{"compound": "Hf2Ti2Zn13Ru", "space_group": "C2/m", "method": "ML-r²SCAN", "abs. cross section per particle volume (small sphere in water, 700–1350 nm) [μm²/μm³]": 4.8}